Compound; Space group; Case; Theory; Vacuum work function [eV]
In₅Ti₂ intermetallic; #15; (301̄)-oriented surface; ML-DFT (r2SCAN); 4.2
RuAuGa₂ intermetallic; #123; (102)-oriented surface; ML-DFT (r2SCAN); 4.8
SrPt₂AlSi (strontium platinum aluminum silicide); #129; (112)-oriented surface; ML-DFT (r2SCAN); 3.6
Sc2Ir2Ca; C2/c; (001) surface; ML-DFT (r2SCAN); 2.9